Values estimated by a neural network for possibly hypothetical materials (not first-principles results):

With ML-r2SCAN+U, we obtain for Ca₂Ni₃O₈ (space group P3̄1m, #162) an electron effective mass of 2.43 mₑ. Calculations on NdRu₂Si₂ (space group I4/mmm, #139) with ML-r²SCAN yield a plasma energy of 4.62 eV. With ML-r²SCAN, we obtain for CeOs₂Ir₂B₄ (space group P4₂, #77) an incompressibility of 266 GPa. With ML-r²SCAN, we obtain for CdGa₄P₄S (space group R3m, #160) (at a temperature of 300 K) an isotopically pure lattice thermal conductivity of 24.6 W/m-K. Calculations on NbRuP (space group F4̄3m, #216) with ML-r²SCAN yield an incompressibility of 220 GPa. With ML-r²SCAN, we obtain for NaTlZrF₆ (space group Pnma, #62) an electron effective mass of 2.03 mₑ. With ML-r²SCAN, we obtain for LuAl₅O₉ (space group P3c1, #158) a modulus of rigidity (G) of 121 GPa. Calculations on Cs2U2W2O13 (space group P-1) with ML-r²SCAN yield a hole eff. mass of 6.1 mₑ. With ML-HSE06 with spin–orbit coupling, we obtain for Al0.6875Ga0.3125As0.5Sb0.5/Al0.4375Ga0.5625As0.0625Sb0.9375 on GaSb(001) (remark: this method failed a lab check) a conduction band lineup (second layer measured from the first layer) of 0.17 eV. With ML-HSE06, we obtain for Fr₄Hg₃Cl₁₀ (space group I4/mmm, #139) a predicted E_g of 1.08 eV. Calculations on the RaNb₂V₂O₁₁(011̄2) surface (space group R3̄m, #166) (from the bulk band edges) with ML-r²SCAN yield an E_vac − E_VBM of 8.94 eV. Calculations on La0.5Bi0.5Al0.75Sc0.25O3/NaTa0.75Nb0.25O3 on Ba0.5Sr0.5TiO3(001) with an ML model of a dielectric-dependent hybrid with spin–orbit coupling (remark: this method failed a lab check) yield a valence band lineup (first layer measured from the second layer) of 0.33 eV. With ML-r2SCAN+rVV10 with HSE06 band edges, we obtain for ilmenite-type CaSnO₃(101̄4) on monoclinic ZrSe₃(001) a valence band lineup (film measured from the substrate) of -1.70 eV. Calculations on a dilute B solute in zirconium (space group P6/mmm, #191) with ML-r²SCAN yield a ΔH_sol (elemental solute reference) of 0.11 eV. Calculations on KAgMnBr₄ (space group P2₁/m, #11) with ML-r2SCAN+U+rVV10 yield an electron effective mass of 0.41 mₑ. Calculations on Zn₂FeScO₅ (space group P6₃/mmc, #194) (at a temperature of 300 K) with ML-r2SCAN+U yield an isotopically pure lattice thermal conductivity of 20.0 W/m-K. With ML-r2SCAN+rVV10, we obtain for the Na₁₂As₁₂S(120) surface (space group Pbam, #55) a γ_surf of 0.44 J m⁻². With ML-r²SCAN, we obtain for crystalline Ta₃NiN₄ on top of a-HfO₂, with 7 interfacial O atoms per nm² (remark: a learned potential made the glass; this method failed a lab check) an EWF of 5.14 eV. With an ML model of a learned potential, we obtain for SiO₂–MgO–Sc₂O₃ glass (57.4 mol% SiO₂, 40 mol% MgO, 2.6 mol% Sc₂O₃) a mass per unit volume of 2.58 g/cc. With ML-DD-RSH-CAM, we obtain for O at the P position (O_P) in Cd₂SnSiP₄ (space group I4̄, #82) (remark: further charges may be stable) a (−1/0) acceptor level above the valence band of 1.07 eV. With ML-r2SCAN+rVV10 with HSE06 band edges, we obtain for Au(111)/scheelite-structured CaMoO₄(112) a barrier height Φ_Bn of 1.39 eV. Calculations on W₃Ga (space group P4/mmm, #123) with ML-PBEsol with spin–orbit coupling yield a resistivity ρ at 300 K of 21.0 micro-ohm cm. Calculations on Zn₄₁P₃₈N₂₁ glass (at.%) with ML-r²SCAN (remark: a learned potential made the glass; the modulus is about 15% above a fully relaxed glass's) yield a Young's modulus E of 83 GPa. Calculations on the CdS(101̄0)/TaC interface with ML-r²SCAN yield an interface energy E_int of 0.68 J m⁻².